Crystal & Space group & Theory & Estimated band gap [eV] \\
\hline
Ge₂LaNbO₆ & No. 186 & ML-HSE06 & 2.9 \\